# Neural-network predictions for possibly hypothetical materials (not first-principles results)

ML-DFT-HSE06 predicts that monoclinic Ba2 Na6 Ni1 O6 (space group P2$_1$/c, No. 14) has an electronic contribution to the dielectric constant of 3.19.

ML-r2SCAN+rVV10 predicts that orthorhombic Ra$_3$ThS$_7$ (radium thorium sulfide) (space group Imm2, No. 44) has a CBM effective mass of 0.65 m_0.